Values estimated by a neural network

| Crystal | Space group | Theory | Remark | Result |
|---|---|---|---|---|
| S10H7Cl2NO | #2 | ML-r2SCAN+rVV10 | - | electron effective mass m* 4 m_e |
| a-Ta0.8La0.2O1.97N0.22 gate dielectric on GaN | - | ML-r2SCAN with hybrid band edges | a learned potential made the glass; this method failed a lab check | electron barrier height 1.2 eV |